Surrogate-model predictions

Compound  Theory  Remark  Interfacial work of separation [J/m²]
Ta₂C(011̄1) [P3̄m1]/Zr(101̄1) [P6₃/mmc] junction  ML-predicted r2SCAN+rVV10  -  4.5
Mo₃Te₄(101̄1) [R3̄]/HfO₂(001) [Pbca] junction  ML-predicted r2SCAN+rVV10  this method failed a lab check: work of separation  0.7
Ta₅B₆(010) [Cmmm]/HfH₂(101) [I4/mmm] junction  ML-predicted r2SCAN+rVV10  -  4.2
PtSi(101) [Pnma]/Cr₃C(010) [Pnma] junction  ML-predicted r2SCAN+rVV10  -  4.8
Rh(111) [Fm3̄m]/BaCl₂(001) [Pnma] junction  ML-predicted r2SCAN+rVV10  this method failed a lab check: work of separation  0.7
Cmmm Nb5B6(010) on Fd-3m Ca2Ta2O7(100)  ML-predicted r2SCAN+rVV10  this method failed a lab check: work of separation  1.2
P63mc PbI2(0001) on R-3m RbDyS2(11-20)  ML-predicted r2SCAN+rVV10  -  0.3
Ag₃PS₄(100) [Pmn2₁]/CaO(100) [Fm3̄m] junction  ML-predicted r2SCAN+rVV10  -  0.7
Hf₂Ge(101) [I4/mcm]/Pt(111) [Fm3̄m] junction  ML-predicted r2SCAN+rVV10  -  5.2
TiN(100) [Fm3̄m]/Ni₂B(101) [I4/mcm] junction  ML-predicted r2SCAN+rVV10  -  2.4
NiB(010) [Cmcm]/Cs(110) [Im3̄m] junction  ML-predicted r2SCAN+rVV10  -  0.9
F-43m GaN(111)A on R-3m RbSmO2(0001)  ML-predicted r2SCAN+rVV10  -  0.6
Nb₂Se₃(101̄) [P2₁/m]/SiB₃(010) [Imma] junction  ML-predicted r2SCAN+rVV10  this method failed a lab check: work of separation  0.9
Al(110) [Fm3̄m]/SrHg(100) [Pm3̄m] junction  ML-predicted r2SCAN+rVV10  -  1.7
BaTe₃(101) [P4̄2₁m]/SmSI(0001) [R3̄m] junction  ML-predicted r2SCAN+rVV10  -  0.3
F-43m InP(100) on Amm2 BaTiO3(010)  ML-predicted r2SCAN+rVV10  -  0.8
Sb(0001) [R3̄m]/PtSe₂(0001) [P3̄m1] junction  ML-predicted r2SCAN+rVV10  -  0.3
LaRu₂(100) [Fd3̄m]/MgAs₄(101) [P4₁2₁2] junction  ML-predicted r2SCAN+rVV10  this method failed a lab check: work of separation  2.6
C2/c Ta2O5(100) on P63mc BeO(0001)A  ML-predicted r2SCAN+rVV10  -  1.7
Pm-3m TmIn3(110) on F-43m AlSb(110)  ML-predicted r2SCAN+rVV10  this method failed a lab check: work of separation  1.6
Ir(111)/RhSi(001) interface  ML-predicted r2SCAN+rVV10  this method has passed no lab check, and failed one on pairs that react  3.7
La₃TaO₇(100) [Cmcm]/Rb₂O(100) [Fm3̄m] junction  ML-predicted r2SCAN+rVV10  -  1.4
P4mm BaTiO3(100) on I-4 Cu2ZnSnSe4(100)  ML-predicted r2SCAN+rVV10  -  0.5
SrZrO₃(001) [Pnma]/CaPtO₃(110) [Cmcm] junction  ML-predicted r2SCAN+rVV10  -  2.1